Values estimated by a neural network for materials that may not exist (not first-principles results)

Crystal; Symmetry; Case; Method; Remark; Result
a-Ge8As8Te69Se15; -; -; ML-r²SCAN+rVV10; a learned potential made the glass; density 5.4 g/cm³
Sb(01-12)/ML BiOBr junction; -; -; ML-r²SCAN+rVV10; -; unrelaxed work of separation 0.3 J/m²
Tb2Se3; Fddd; -; ML-DFT (r2SCAN); -; hole mass 0.8 m_e
In4Ga6Ge2BiSb6 (10-2) surface; P2_1/m; -; ML-DFT (r2SCAN); -; surface energy 0.5 J/m2
Hf4NiPt3; Pm; -; ML-DFT (r2SCAN); -; estimated band gap 0.0 eV
AuYO2; R-3m; -; ML-DFT (r2SCAN); -; electron effective mass 0.6 m_e
Ir(001) on Sr2TiO4(001) (K2NiF4 structure); -; -; ML-r²SCAN+rVV10; this method failed a lab check; work of separation 1.5 J/m²
Li2Ba2SbAs; P-6m2; (0001) surface; ML-r²SCAN+rVV10; -; surface energy 0.7 J/m2
Ge/InxAl1−xP (x = 0.5) interface, (001) orientation, at the in-plane lattice constant of In0.125Ga0.875As; -; -; ML-HSE06 + SOC; this method failed a lab check; electron barrier from the first layer into the second 0.2 eV
L12 ScRh3(100) on orthorhombic Si2N2O(110); -; -; ML-r²SCAN+rVV10; this method failed a lab check; work of separation 2.6 J/m²
amorphous HfO2 with a Sn3Zn metal gate; -; -; ML-DFT (r2SCAN); a learned potential made the glass; unrelaxed work of separation 0.6 J/m²
Ir3Ru2Mg; P4/mmm; -; ML-DFT (r2SCAN); -; estimated band gap 0.0 eV